formula  space group  functional  work function [eV]
MoRu3 (321)  Pm-3n  ML-r²SCAN+rVV10  4.58
Ga5Sc (21-31)  P6/mmm  ML-DFT (r2SCAN)  4.21
SnInCuRhBa (103)  P4/nmm  ML-DFT (r2SCAN)  3.44
RuZrB4 (110)  Cmmm  ML-DFT (r2SCAN)  4.49